Machine-learning estimates, not calculations

At the ML-predicted r2SCAN+rVV10 level, Pm-3m ScAl₃ (100)/Pm-3m TmTl (110) shows an ideal work of separation (W_sep) of 1.99 J/m^2.